Approximate values from a learned model for materials that may not exist.

Within ML-r²SCAN, quasi-harmonic to first order, SrBeO$_{2}$ (I$\bar{4}$2d, no. 122) is found to have a mean linear thermal expansion coefficient at 300 K from r2SCAN of 10.7 ppm/°C.
Within ML-r²SCAN, quasi-harmonic to first order, LaCaB3O7 (Pnma) is found to have a mean linear thermal expansion coefficient at 300 K from r2SCAN of 8.9 ppm/°C.